Learned estimates of DFT results for possibly hypothetical materials (not calculations).

a-Hf0.9Be0.1O1.9/monolayer MoS2 interface
functional: ML-r2SCAN with hybrid band edges
remark: a learned potential made the glass; this method failed a lab check
conduction-band offset ΔEc (Hf0.9Be0.1O1.9 relative to MoS2): 2.41 eV

amorphous Si0.9Ge0.1O2 on GaN
functional: ML-r2SCAN with hybrid band edges
remark: a learned potential made the glass; this method failed a lab check
conduction-band offset ΔEc (Si0.9Ge0.1O2 relative to GaN): 3.43 eV

a-Al0.7Sc0.3O1.5/InGaAs2 interface
functional: ML-r2SCAN with hybrid band edges
remark: a learned potential made the glass; this method failed a lab check
conduction-band offset ΔEc (Al0.7Sc0.3O1.5 relative to InGaAs2): 3.13 eV

a-BeCaO2/GaN interface
functional: ML-r2SCAN with hybrid band edges
remark: a learned potential made the glass; this method failed a lab check
conduction-band offset ΔEc (BeCaO2 relative to GaN): 1.74 eV

amorphous B0.5Ti0.5S1.5N0.17 on 4H-SiC
functional: ML-r2SCAN with hybrid band edges
remark: a learned potential made the glass; this method failed a lab check
conduction-band offset ΔEc (B0.5Ti0.5S1.5N0.17 relative to 4H-SiC): 0.47 eV

a-Al0.5Zn0.5O0.91N0.23/Ge interface
functional: ML-r2SCAN with hybrid band edges
remark: a learned potential made the glass; this method failed a lab check
conduction-band offset ΔEc (Al0.5Zn0.5O0.91N0.23 relative to Ge): 1.22 eV

amorphous Cd0.9Ti0.1O1.1 on GaN
functional: ML-r2SCAN with hybrid band edges
remark: a learned potential made the glass; this method failed a lab check
conduction-band offset ΔEc (Cd0.9Ti0.1O1.1 relative to GaN): -1.50 eV

a-Al0.7Si0.3N1.1/Si3Ge interface
functional: ML-r2SCAN with hybrid band edges
remark: a learned potential made the glass; this method failed a lab check
conduction-band offset ΔEc (Al0.7Si0.3N1.1 relative to Si3Ge): 1.32 eV